Approximate values: calculated results with some random noise added.

Property: three-dimensional migration energy; system: indium hopping between interstitial positions in aluminium arsenide (3+ charge state); approximate DFT-r2SCAN value: 1.37 eV.
Our approximate r2SCAN with HSE06 band edges estimate of the hole barrier height for the V₃Sn/H-terminated diamond(111) interface (remark: this method failed its lab check) is about 0.98 eV.
Our approximate r2SCAN (Ansatz, grain ang: 14, mesh ang: 32, relaxed ang: 10) estimate of the E_seg per defect for a Σ19(331) grain boundary in Co with F in hole 1 is about -2.28 eV.
Q: What is the approximate DFT-HSE06 max. E_TS over solute jumps for V_Zn-mediated Na_Zn diffusion in zinc monoxide (3- charge state) (remark: The guest and the vacancy have formal charges of one sign, so they may repel, and be kept together only by the definition)? A: about 0.73 eV.
Method: approximate r2SCAN+rVV10 with HSE06 band edges; property: ΔE_v (PtSe₂ relative to Sb₂Te₂Se); structure: Sb2Te2Se on PtSe2 (remark: this method failed a lab check: barrier for holes); value: about -0.35 eV.
Using approximate r2SCAN+rVV10 with HSE06 band edges, we find that the ΔE_v (PtS₂ relative to MoTe₂) for a vertical MoTe₂/PtS₂ heterostructure of monolayers (remark: this method failed a lab check: barrier for holes) is -1.24 eV.
The predicted three-dimensional migration energy for copper hopping between interstitial positions in cadmium(II) telluride (1+ charge state), using approximate DFT-HSE06, is about 0.0 eV.
Turning to the complex formed by phosphorus incorporated on the silicon sublattice and hydrogen in an interstitial position (P_Si–Hᵢ) in α-quartz silicon(IV) oxide (P3₂21), the approximate DFT-HSE06 E_b (positive = bound) for Fermi energy at mid-gap amounts to about -0.5 eV.
According to approximate DFT-r2SCAN, the work of separation with slabs frozen at the interface geometry for largely disordered Ta3Ca on amorphous HfO2 with 4.5 O/nm² between them (remark: a learned potential made the glass) equals about 3.21 J/m2.
Using approximate DFT-r2SCAN, we find that the intergranular segregation free energy for vanadium in Ni at 850 K is -0.2 eV.
The entry for the complex formed by oxygen incorporated on the selenium sublattice and a tungsten-site vacancy (OSe–VW) in 2H-tungsten(IV) selenide records the approximate DFT-HSE06 (2-/-) thermodynamic transition level above the valence band edge as about 0.66 eV.
With the approximate r2SCAN+rVV10 with HSE06 band edges functional, the ΔE_c (In₂Se₃-tet relative to SnSb₂Te₄) for a vertical In2Se3-tet/SnSb₂Te₄ heterostructure of monolayers works out to 0.6 eV.
